WN deposited on ZnTe (110) by ML-r2SCAN -> interface energy -0.54 J/m^2
MoPt2Si3 deposited on 3C-SiC (110) by ML-r2SCAN -> interface energy 1.71 J/m^2
GdSi deposited on 4H-SiC (000-1) by ML-r2SCAN -> interface energy 1.93 J/m^2
RuAl on InGaAs2(001) by ML-r2SCAN -> interface energy 1.02 J/m^2
Mg2Y deposited on diamond (100) by ML-r2SCAN -> interface energy 2.85 J/m^2
VNi2 on GaN(0001) by ML-r2SCAN -> interface energy 1.86 J/m^2
MoAl5 deposited on SiGe (100) by ML-r2SCAN -> interface energy 1.14 J/m^2
V2AlC deposited on InAlP2 (001) by ML-r2SCAN -> interface energy 0.61 J/m^2
Ti5Ge3 deposited on CdSe (000-1) by ML-r2SCAN -> interface energy -0.07 J/m^2
Mg2Y on 4H-SiC(0001) by ML-r2SCAN -> interface energy 0.98 J/m^2
NiB deposited on 4H-SiC (0001) by ML-r2SCAN -> interface energy 1.46 J/m^2
InBi deposited on AlN (10-10) by ML-r2SCAN -> interface energy 2.06 J/m^2
Sc5Si3 deposited on AlP (110) by ML-r2SCAN -> interface energy 0.02 J/m^2
Fe3Pt deposited on AlGaN2 (0001) by ML-r2SCAN -> interface energy 2.33 J/m^2
RuO2 deposited on Ge (100) by ML-r2SCAN -> interface energy -1.24 J/m^2
CoSi deposited on InAlP2 (001) by ML-r2SCAN -> interface energy 1.73 J/m^2
PtTe deposited on 6H-SiC (000-1) by ML-r2SCAN -> interface energy 0.72 J/m^2
FeB4 deposited on InP (100) by ML-r2SCAN -> interface energy 1.69 J/m^2
LaCu2 on AlSb(110) by ML-r2SCAN -> interface energy -0.69 J/m^2
Y3Si5 deposited on β-Ga2O3 (001) by ML-r2SCAN -> interface energy -2.51 J/m^2
PtSn deposited on 3C-SiC (100) by ML-r2SCAN -> interface energy 1.16 J/m^2
YB12 deposited on Si (111) by ML-r2SCAN -> interface energy 1.40 J/m^2
Zr3In deposited on Si (110) by ML-r2SCAN -> interface energy -0.44 J/m^2
Hf3Si2 deposited on ZnO (0001) by ML-r2SCAN -> interface energy -3.36 J/m^2
Ti5Ge3 deposited on ZnTe (110) by ML-r2SCAN -> interface energy 0.93 J/m^2
RhTe deposited on InAs (100) by ML-r2SCAN -> interface energy 0.47 J/m^2
YPb2 deposited on α-Ga2O3 (0001) by ML-r2SCAN -> interface energy -3.14 J/m^2
Ni2Ga3 deposited on ZnS (110) by ML-r2SCAN -> interface energy 1.22 J/m^2
MoIr deposited on GaAs (100) by ML-r2SCAN -> interface energy 1.35 J/m^2
ErBi deposited on In2AsP (001) by ML-r2SCAN -> interface energy -0.31 J/m^2
Ta2B deposited on Si (111), with F segregation by ML-r2SCAN -> interface energy 0.27 J/m^2
Ti3SiC2 on Si(111), with segregated Sr by ML-r2SCAN -> interface energy 0.30 J/m^2